- Ca4NaO(BO3)3 in P-1: ML-r2SCAN meta-GGA electron effective mass 2.00 m_e
- InTaCl6 (indium tantalum chloride) in #166: ML-r2SCAN+rVV10 electron effective mass 1.97 m_e
- Ba2HfSe4 (barium hafnium selenide) in #44: ML-r2SCAN+rVV10 electron effective mass 0.33 m_e
- Mg2CdO3 (magnesium cadmium oxide) in #164: ML-HSE06 with spin-orbit coupling where it matters, over all directions electron effective mass 0.33 m_e